Predictions of a model fitted to DFT for possibly hypothetical materials.

Calculations on the (101̄) monoclinic V₃Ba₂O₉ surface in P2₁ (from the bulk band edges) with ML-r2SCAN meta-GGA yield an ionization potential of 5.31 eV.
Calculations on cubic In₅AgS₈ in F4̄3m with ML-r2SCAN+rVV10 yield a G-modulus of 20.6 GPa.